formula; symmetry; case; functional; remark; result
Ir-Zn-Sc compound Ir₄Zn₃Sc; No. 229; (211) surface; ML-r²SCAN; -; work function φ 4.42 eV
Tl2BO3; P63/mmc; -; ML-HSE; -; estimated Eg 2.01 eV
Zr-Mn-Ni-Ga compound ZrMnNi₂Ga₂; No. 164; -; ML-r²SCAN; -; shear modulus μ 65 GPa
a-Al₀.₅Ge₀.₅O₁.₅Sc₀.₁₇ in contact with gallium nitride; -; -; ML-r²SCAN with hybrid band edges; "a learned potential made the glass; this method failed a lab check"; CBM of Al₀.₅Ge₀.₅O₁.₅Sc₀.₁₇ relative to GaN 1.70 eV
β-Co (111) deposited on SrMg (110); -; -; ML-r²SCAN+rVV10; this method failed a lab check; work of interfacial separation 2.36 J/m2
magnesium zinc selenide (MgZnSe₂); No. 122; point defect Li_Mg, at the allowed chemical potentials that minimize its formation energy; ML-r²SCAN+rVV10 with HSE06 band edges; further charges may be stable; E_form (EF at midgap) 0.06 eV
gallium niobium tungsten oxide (GaNbWO₆); No. 9; -; ML-r²SCAN+U; -; compression modulus 117 GPa
bilayer WCu2S4; -; -; ML-r²SCAN+rVV10; this method failed a lab check; interlayer separation energy 0.277 J/m2
a-GeAsS (atomic ratio Ge:As:S = 23:16:61); -; -; ML-r²SCAN+D3; a learned potential made the glass; ΔE_form -0.20 eV per atom
interface between largely disordered W₃Ba and a-Al₂O₃; -; -; ML-r²SCAN; "a learned potential made the glass; this method failed a lab check"; WF_eff 3.18 eV
interface of LaAlₓY₁₋ₓO₃ (x = 0.25) with NaTaₓSb₁₋ₓO₃ (x = 0.5), pseudomorphic on LaGaO₃(001); -; -; an ML model of a dielectric-dependent hybrid+SOC; this method failed a lab check; VBM of LaAl₀.₂₅Y₀.₇₅O₃ relative to NaTa₀.₅Sb₀.₅O₃ 0.68 eV
interface of GaAs₁₋ₓSbₓ (x = 0.4375) with In₀.₄₃₇₅Al₀.₅₆₂₅As₀.₆₂₅P₀.₃₇₅, pseudomorphic on InP(110); -; -; ML-HSE06+SOC; this method failed a lab check; VBM of GaAs₀.₅₆₂₅Sb₀.₄₃₇₅ relative to In₀.₄₃₇₅Al₀.₅₆₂₅As₀.₆₂₅P₀.₃₇₅ 0.75 eV